{"compound": "intermetallic Nb2Hf", "space_group": "#189", "system": "(11-21) face", "method": "an ML model of the study of adsorption in HSE06 (starting from r²SCAN+rVV10's structures)", "adsorption energy of H by HSE06 [eV]": -1.2}
{"compound": "Ti3MnZn2C", "space_group": "Fd-3m", "system": "(211) surface", "method": "ML-BEEF-vdW, on RPBE's structures", "adsorption energy of H by BEEF-vdW [eV]": -1.0}
{"compound": "NiPt5In2", "space_group": "I4/mmm", "system": "(101) surface", "method": "ML-RPBE", "adsorption energy of H by RPBE [eV]": -0.4}
{"compound": "intermetallic Hf6Ru5Ir", "space_group": "#71", "system": "(123) face", "method": "ML-RPBE", "adsorption energy of C by RPBE [eV]": 1.7}
{"compound": "intermetallic Sc4Al9Ni4Au3", "space_group": "#11", "system": "(10-1) face", "method": "ML-BEEF-vdW, on RPBE's structures", "adsorption energy of H by BEEF-vdW [eV]": -0.5}
{"compound": "yttrium ruthenium silicide Y2RuSi2", "space_group": "#127", "system": "(110) face", "method": "ML-BEEF-vdW, on RPBE's structures", "adsorption energy of C by BEEF-vdW [eV]": 1.6}
{"compound": "Y21Tm3Te4S48", "space_group": "#21", "system": "(010) face", "method": "ML-RPBE", "adsorption energy of S by RPBE [eV]": 0.3}
{"compound": "La10SiBi19PdSe3", "space_group": "P42/n", "system": "(111) surface", "method": "an ML model of the study of adsorption in HSE06 (starting from r²SCAN+rVV10's structures)", "adsorption energy of O by HSE06 [eV]": -0.7}
{"compound": "Sm2Ge2Hg", "space_group": "#65", "system": "(001) face", "method": "ML-RPBE", "adsorption energy of O by RPBE [eV]": -1.2}
{"compound": "titanium platinum copper germanide TiPt2CuGe2", "space_group": "#160", "system": "(0001) face", "method": "ML-RPBE", "adsorption energy of H by RPBE [eV]": 0.0}
{"compound": "Li7In7Te14S", "space_group": "#111", "system": "(102) face", "method": "an ML model of the study of adsorption in HSE06 (starting from r²SCAN's structures)", "adsorption energy of CO by HSE06 [eV]": -0.3}
{"compound": "intermetallic PaNi4Co", "space_group": "#216", "system": "(110) face", "method": "ML-RPBE", "adsorption energy of OOH by RPBE [eV]": 2.4}
{"compound": "MgCo8Sb6Pd7", "space_group": "#123", "system": "(111) face", "method": "ML-r²SCAN", "adsorption energy of O by r2SCAN [eV]": -0.1}
{"compound": "GeCaSe3", "space_group": "#12", "system": "(001) face", "method": "an ML model of the study of adsorption in HSE06+D4 (starting from r²SCAN's structures)", "adsorption energy of H by HSE06+D4 [eV]": 0.8}
{"compound": "Sr2Ir6PtPb4O22", "space_group": "#139", "system": "(105) face", "method": "an ML model of the study of adsorption in HSE06+D4 (starting from r²SCAN+rVV10's structures)", "adsorption energy of CO by HSE06+D4 [eV]": -2.3}
{"compound": "Ga2Hf5C3", "space_group": "R-3m", "system": "(0001) surface", "method": "ML-RPBE", "adsorption energy of N by RPBE [eV]": -2.5}